Estimates, from a fitted model

For each compound: ML-estimated band gap [eV]; ML-estimated characteristic Debye temperature [K]; ML-estimated melting point [kelvin]
Cu₂ZnSn₀.₃₁Ge₀.₆₉Se₄ 1.22 259 1100
Ge₀.₄₅TeIn₀.₅₅ 0.55 177 810
Ga₄SiC₄ 2.01 585 1500
BaCu₀.₃₅In₁.₆₅P₂ 1.04 263 1300
AgSb(PSe₃)₂ 1.67 171 770
CsSc₅Si₄Se₂O₂₀ 5.25 511 1600
orthorhombic BaPdSe₂ (Cmcm) 0.85 199 1400
Sr₃CdIr₀.₇₅Ru₀.₂₅O₆ 0.88 348 1700
hexagonal Sr₃La₃B₅O₁₅ (P6₃mc) 6.34 449 1800
monoclinic Li₀.₅Co₀.₂Cu₀.₈O₂ (P2/m) 1.00 433 980
Al₀.₇In₀.₃Sb 1.39 262 1000
Rb2Nd2Ti3O10 3.39 445 1800
TlSb₀.₇V₀.₃O₃ 2.79 230 1000
Cd₀.₁₈Ga₀.₈Sb₀.₈₂Te₀.₂ 0.78 236 970
YTeBr 2.19 175 1500
Ba₄AlAgS₆ 3.05 240 1600
KZn0.05Cd3.95As3 0.48 184 1000
Cu₃LiMoS₄ 2.13 272 1300
SnB₄Se₀.₇S₆.₃ 2.51 323 980
BaAl₂P₂ 1.25 363 1800
Ba₂GeTe₂S₂ 1.71 176 1400
CuBiS0.06Se0.94O 0.81 246 1200
Sr₀.₆Ca₀.₄MnO₃ 1.53 561 1900
BaTi₀.₈Mn₀.₂O₃ 2.63 448 1800
O5RbSb3 3.06 218 930
EuBr3 2.45 149 880
K₂NaLaF₆ 9.34 315 1200
HgGa₄Sb₄Se 0.52 229 950
Cs₂Te₀.₉₄I₂Se₀.₀₆Br₄ 1.78 115 840
Zn0.7Cd0.3Ga6Pb5S15 2.41 217 1100
Eu₂S₃ 1.69 264 1800
CrSnS₃ 0.86 272 1200